Predictions of a model fitted to DFT for known or invented materials (not simulated directly).

formula, space group, case, method, remark, result
copper tin oxide Cu₆Sn₅O₁₆, P1̄, magnesium replacing copper (Mg_Cu), ML-DFT-HSE06, further charges may be stable, transition level above valence band (+1/0) 1.59 eV
strontium gold oxide SrAu₂O₄, P2₁/m, -, "ML-HSE06, on the structure from r2SCAN+U", -, electronic permittivity 5.00
"Fm3̄m ThP(100)/R3̄m MgCN₂(011̄2) interface, coincidence cell 2", -, -, ML-r2SCAN+rVV10 with HSE06 band edges, this method failed a lab check, electron barrier 1.30 eV
barium bismuth strontium oxide Ba₄Bi₃SrO₁₂, Im3̄m, -, ML-DFT-r2SCAN, -, energy of formation -2.14 eV/atom
amorphous Si56Ge32B12 oxide, -, -, ML-DFT-r2SCAN, a learned potential made the glass, static dielectric constant 4.27
iridium sulfide Ir₂S₃, Pbcn, copper interstitial defect (Cuᵢ), ML-r2SCAN with HSE06 band edges, further charges may be stable, transition level above valence band (+1/0) 1.74 eV
amorphous Sm0.8Sc0.2O1.5 on monolayer WSe2, -, -, ML-r2SCAN with hybrid band edges, a learned potential made the glass; this method failed a lab check; 4f levels left out, electron barrier 2.61 eV
PbPF₇, P2₁/m, -, ML-DFT-HSE06, -, electronic permittivity 2.41
Cr-Hg-Al compound CrHg₉Al₂, P4/mmm, -, ML-DFT-r2SCAN, -, plasma frequency 5.47 eV
La-Mg-Zn-In compound La₄Mg₇Zn₂In₇, Pm, -, ML-DFT-r2SCAN, -, plasma frequency 2.62 eV
TiN(001)/HfO₂(001) (baddeleyite structure) stack, -, -, ML-r2SCAN+rVV10 with HSE06 band edges, -, electron barrier 1.23 eV
Ce2H2BrCl3, P3m1, -, ML-r2SCAN+rVV10, -, shear modulus 15.1 GPa